Estimates from a network trained on simulations for materials that may not exist (not calculations)

ML-r2SCAN+rVV10 gives MnPd15Ga8P8 (C2) an atomic volume of 15.3 Å3/atom. ML-r²SCAN gives triclinic Zn₄Ga₅Al (P1̄, No. 2) an atomization energy per atom of 2.27 eV per atom. ML-r²SCAN predicts that cubic MnTiIrAu (F4̄3m, No. 216) has an interband imaginary permittivity ε″ at 0.5 eV of 59. ML-r²SCAN predicts that tetragonal YZrRhZn (P4mm, No. 99) has a compressional wave velocity of 4.56 km/s. ML-r2SCAN+U shifted to the HSE06 gap predicts that orthorhombic NiHfO₂ (C222₁, No. 20) has an α_dir(589 nm) of 14.5 per μm. ML-r²SCAN predicts that LaAl6SbPPt5Rh3 (P1) has a calculated density of 10.2 g/cm³. ML-r2SCAN + SOC predicts that monoclinic Y₂MgScInSnSe₇ (Cc, No. 9) has a VB spin-splitting coefficient α of 0.1365 eV Å. ML-r2SCAN+rVV10 predicts that orthorhombic Cs₂PdSeS (Imm2, No. 44) has an effective mass of electrons along the crystallographic c axis of 2.49 m0. ML-r2SCAN+rVV10 shifted to the HSE06 gap predicts that monoclinic SrZrAl₃GaAs₆ (P2₁/c, No. 14) has a birefringence (λ = 589 nm) of 0.45. ML-r2SCAN shifted to the HSE06 gap predicts that monoclinic Na₅TaO₅ (C2/m, No. 12) has a Vd of 31.3. ML-r²SCAN gives tetragonal Rh₂Pt₆Al (P4₂/mnm, No. 136) a ρ0λ along the best axis of 7.6 ×10⁻¹⁶ Ω m². ML-HSE06 predicts that rhombohedral Cu₃Bi₄O₆F₆ (R3, No. 146) has a refractive index of 2.01. ML-r²SCAN gives Ta4FeNi2MoPt2 (R-3m) a universal elastic anisotropy (AU) of 0.34. ML-r²SCAN predicts that Mn5Zn4Co3Pd2 (P63/mmc) has an elastic stiffness constant C13 of 71 GPa. ML-r²SCAN gives cubic Fe₆Ge₂H (Fm3̄m, No. 225) an absolute spin polarisation at the Fermi level of 41.8 %. ML-r²SCAN predicts that ScCu2 (I4/mmm) has a luminous transmittance T_lum for a 10 nm thin film of 26.3 %.